None of the values below was calculated or measured; each is a machine-learned estimate of what the named method would yield. Some random noise has been added.

The ML-r2SCAN data give the interfacial segregation energy for a single Al interstitial at the Mo/Si(110) interface (remark: an idealized interface) as about -2.5 eV.
In the ML-r2SCAN description of the Pd_i defect at the buried interface of TaRh3 (relaxed from COD 1537859)-covered Ge(110) (remark: an idealized interface), the segregation energy (dopant energy at the best interface site minus that inside the semiconductor) is -1.4 eV.
Note that the ML-r2SCAN interfacial segregation energy (energy at the preferred interface site, taking the semiconductor interior as zero) for the Co interstitial placed at the YB12-on-Si(110) interface (remark: an idealized interface) is -1.42 eV.
In the ML-r2SCAN description of a single S interstitial placed at the Gd (hcp)-on-SiGe(110) interface (remark: an idealized interface), the dopant segregation energy is -6.61 eV.
